* Cu1 Ga5 Y2 in No. 65: ML-DFT-r2SCAN Drude plasma frequency 4.7 eV
* Mg1 Nb3 Se6 in No. 108: ML-DFT-r2SCAN Drude plasma frequency 1.4 eV
* Fe4 In1 in No. 12: ML-DFT-r2SCAN Drude plasma frequency 5.3 eV
* Nb1 Te1 V1 in No. 63: ML-DFT-r2SCAN Drude plasma frequency 2.5 eV
* Si5 Sr4 Zn3 in No. 187: ML-DFT-r2SCAN Drude plasma frequency 3.4 eV
* ZrBe2SiPo2Ir3 in I-4m2: ML-DFT-r2SCAN Drude plasma frequency 3.2 eV
* Ba5 Cd2 Cr1 Pd9 Ti2 in No. 13: ML-DFT-r2SCAN Drude plasma frequency 1.9 eV
* Ca2 Ge4 Ir5 in No. 187: ML-DFT-r2SCAN Drude plasma frequency 4.1 eV
* Co16 Rh4 Y5 in No. 4: ML-DFT-r2SCAN Drude plasma frequency 2.5 eV
* Co9 Nb2 V1 in No. 123: ML-DFT-r2SCAN Drude plasma frequency 3.6 eV
* Cu1 Ge2 Y3 in No. 10: ML-DFT-r2SCAN Drude plasma frequency 2.3 eV
* Al16 Ir8 Mg1 Sc14 in No. 160: ML-DFT-r2SCAN Drude plasma frequency 1.8 eV
* MgGa9Al2 in P6/mmm: ML-DFT-r2SCAN Drude plasma frequency 8.8 eV
* NbV6W5 in Immm: ML-DFT-r2SCAN Drude plasma frequency 6.8 eV
* Co8 Ni1 Zr3 in No. 160: ML-DFT-r2SCAN Drude plasma frequency 2.4 eV
* Bi2CoZn in P21/m: ML-DFT-r2SCAN Drude plasma frequency 3.4 eV
* Zr3Co2Ge3 in Pnma: ML-DFT-r2SCAN Drude plasma frequency 1.7 eV
* Ga3 La4 Ru1 in No. 25: ML-DFT-r2SCAN Drude plasma frequency 2.5 eV
* Ca1 Cu1 Pt1 Si2 in No. 119: ML-DFT-r2SCAN Drude plasma frequency 5.6 eV
* Mg12 Ni2 Pt8 Y3 in No. 139: ML-DFT-r2SCAN Drude plasma frequency 3.8 eV
* Au8 Ca3 Pd1 in No. 160: ML-DFT-r2SCAN Drude plasma frequency 4.3 eV
* Hf15 Nb2 Pd1 Rh12 Ru4 in No. 123: ML-DFT-r2SCAN Drude plasma frequency 4.2 eV
* S7 Sb17 Te4 Y29 in No. 42: ML-r2SCAN+rVV10 Drude plasma frequency 2.5 eV
* Al6 Pd5 in No. 71: ML-DFT-r2SCAN Drude plasma frequency 5.7 eV
* Au4 Fe4 Y3 in No. 99: ML-DFT-r2SCAN Drude plasma frequency 3.1 eV
* Zr4BS3 in Cmmm: ML-r2SCAN+rVV10 Drude plasma frequency 4.0 eV
* Cu1 Ge2 Ni1 in No. 51: ML-DFT-r2SCAN Drude plasma frequency 6.1 eV
* Cr5 S30 Th6 Zr9 in No. 166: ML-DFT-r2SCAN plasma energy ħω_p (r2SCAN) 1.1 eV
* ScTe in P63/mmc: ML-r2SCAN+rVV10 Drude plasma frequency 2.9 eV
* VNi3 in Cmcm: ML-DFT-r2SCAN Drude plasma frequency 3.2 eV
* Ag6 Ge1 Rh5 in No. 71: ML-DFT-r2SCAN Drude plasma frequency 3.6 eV
* Mg1 Pd1 Sr1 in No. 62: ML-DFT-r2SCAN Drude plasma frequency 3.9 eV